* Ti$_2$InIr (space group P4/mmm): ML-r²SCAN small-sphere absorption in water over the 700–1350 nm range 4.4 μm²/μm³
* Cu$_3$AuGe$_4$ (space group Pm): ML-r²SCAN small-sphere absorption in water over the 700–1350 nm range 2.9 μm²/μm³
* HfCoIrGe (space group I$\bar{4}$m2): ML-r²SCAN small-sphere absorption in water over the 700–1350 nm range 3.1 μm²/μm³
* YRhGe (space group Cmcm): ML-r²SCAN small-sphere absorption in water over the 700–1350 nm range 5.5 μm²/μm³
* YZr$_4$P$_5$ (space group I4/mmm): ML-r²SCAN small-sphere absorption in water over the 700–1350 nm range 11 μm²/μm³
* Ge$_2$NbRh (space group P4/mmm): ML-r²SCAN small-sphere absorption in water over the 700–1350 nm range 4.4 μm²/μm³
* SiPd$_3$Ga$_2$ (space group P6$_3$/mmc): ML-r²SCAN small-sphere absorption in water over the 700–1350 nm range 5.4 μm²/μm³
* Y$_2$MoF$_2$ (space group I4/mmm): ML-r²SCAN small-sphere absorption in water over the 700–1350 nm range 5.6 μm²/μm³